Machine-learning estimates, not calculations

baddeleyite-type HfO2, single C atom replacing O in the first coordination shell of the Co interstitial by ML-estimated HSE06 => binding energy, neutral complex from neutral partners 3.17 eV
theta-Al2O3, P atom occupying an O site next to Sc at an Al site by ML-estimated HSE06 => neutral complex dissociation energy 0.04 eV
β-Ga2O3, 1NN complex of substitutional Sr on the Ga site with Fe at a site normally held by Ga by ML-HSE06 (remark: shallow levels aren't counted) => E(+1/0) − E_VBM 0.68 eV
silicon, C on Si's site next to interstitial Si by ML-estimated HSE06 (remark: shallow levels aren't counted) => transition level above valence band (0/-1) 1.02 eV
zinc-blende GaAs, Ta interstitial carrying total charge +3 by ML-predicted r2SCAN => migration barrier 1.76 eV
rock-salt MgO, N_O-P_Mg complex by ML-predicted HSE06 (remark: shallow levels aren't counted) => +3/+2 level relative to the VBM 0.03 eV
4H-SiC, one B atom in place of a host Si atom and the Au-on-Si substitution on neighbouring sites by ML-predicted HSE06 (remark: shallow levels aren't counted) => position of the +1/0 level above the VBM 0 eV
wurtzite GaN, 1NN complex of Fe at a site normally held by Ga with one Re atom in place of a host Ga atom by surrogate HSE06 (remark: shallow levels aren't counted) => ε(+1/0) measured down from the conduction band edge 0.9 eV
α-quartz SiO2 (P3221), nearest-neighbour pair of Be at a site normally held by Si and one O atom in an interstitial position by surrogate HSE06 (remark: shallow levels aren't counted) => (+2/+1) level measured from the valence band maximum 0.22 eV
wurtzite ZnO, first-neighbour pair formed by an extra Zn atom between lattice sites and a single Sn atom replacing Zn by estimated HSE06 => fixed-charge binding energy (q = +2) 0.05 eV
m-ZrO2, 1NN complex of W at a site normally held by Zr with the Ta-on-Zr substitution by ML-predicted HSE06 => binding energy evaluated at the host's own trapped hole's level -0.18 eV
hafnon, HfSiO4, C_O–V_O pair in the +2 charge state by surrogate r2SCAN => activation energy for migration 2.47 eV